# Approximate values from a learned model for real and hypothetical materials (not calculations)

ML-DFT-r2SCAN predicts that the neutral point defect V_Zn in ordered Cd0.25Zn0.75Se [P21, no. 4] (Zn-rich limit) has an energy of formation of 3.69 eV. ML-r2SCAN+rVV10 gives a BaSrTi2O6(100) (I4mm) [perovskite (110)]/Ag2GeO3(001) (P212121) junction (remark: this method failed a lab check) an ideal work of separation (W_sep) of 1.52 J m-2. ML-r2SCAN+rVV10 predicts that Pd(NH3)2(OH)2Br2 [P21/m] has a conduction-band effective mass of 1.56 m_0. ML-r2SCAN+rVV10 predicts that a Pa(101) (I4/mmm)/Cu(111) (Fm-3m) junction, coincidence cell 2 (remark: this method failed a lab check) has an ideal work of separation (W_sep) of 3.25 J m-2. an ML model of the study of a defect (r2SCAN, against HSE06's band edges) predicts that the point defect C_N in ZnMg8N6 [P63/mcm, no. 193] (remark: further charges may be stable) has a defect formation energy at mid-gap under the most favorable growth conditions of 3.75 eV. ML-HSE06 + SOC gives Hg0.375Zn0.625Se/Hg0.375Mg0.625S0.625Se0.375 on InP(001) (remark: this method failed a lab check) a conduction-band offset (second layer minus the first layer) of 0.34 eV. ML-DFT-r2SCAN gives the (001) surface of Ti3CN2 [I4/mmm] an E_surf of 1.51 J m-2. ML-DFT-r2SCAN gives BaCa3Be2N4 [P1] (temperature: 300) an isotopically pure average lattice thermal conductivity at 300 K (r2SCAN, BTE) of 3.8 W/mK. ML-DFT-HSE06 predicts that NiHo6Se5 [C2/m, no. 12] (remark: 4f levels left out) has a predicted bandgap of 0.00 eV. ML-DFT-HSE06 predicts that Si12H18CdIr2O6 [C2/c, no. 15] has a predicted bandgap of 3.41 eV. ML-DFT-r2SCAN gives (ZnO)0.849(In2O3)0.075(SiO2)0.075 glass (remark: a learned potential made the glass) a static k value of 12.3. ML-DFT-HSE06 predicts that WCoRa2O6 [P1, no. 1] has a high-frequency dielectric constant ε∞ of 4.44.